# Values estimated by a neural network (not first-principles results)

At the ML model of the study of a defect (r2SCAN, against HSE06's band edges) level, interstitial Fe in PtSi64 (P-43m) (remark: further charges may be stable) shows a mid-gap defect formation energy in the most favourable chemical-potential limit of 2.21 eV. According to ML-r2SCAN with HSE06 band edges, HfNi2Si2/In2AsP(110) (remark: this method failed a lab check) has an n-type Schottky barrier of -0.10 eV. According to ML-r2SCAN+rVV10, the Ca(111)/Ni2Si(101) interface (remark: this method failed a lab check) has a separation work of 2.56 J/m2. At the ML-DFT (r2SCAN) level, the (010) surface of Sc3BiS2 (Immm) shows a WF of 3.25 eV. According to ML-HSE06, on the structure from r2SCAN, hexagonal gadolinium orthoferrite (P63cm, #185) has an electronic contribution to the dielectric constant of 4.57. According to ML-hybrid DFT (HSE06), cubic Sn2ScIn3O8 (Pn-3m, #224) has an electronic contribution to the dielectric constant of 4.52. According to ML-r2SCAN+U, triclinic Rb2LiCoO4 (P-1, #2) has an effective mass of electrons of 18.4 m_0. According to ML-DFT (r2SCAN), hexagonal RbYAu2Sb2 (P63/mmc, #194) has a bulk modulus B_0 of 44.1 GPa.